Surrogate-model predictions

formula	space group	case	theory	binding energy (attraction positive) for Mo_Ga(0) + Sn_Ga(+1) → Mo_Ga–Sn_Ga(+1) [eV]
β-Ga2O3	C2/m	Sn-on-Ga substitution paired with Mo on the Ga sublattice at nearest-neighbour distance	estimated HSE06	-0.03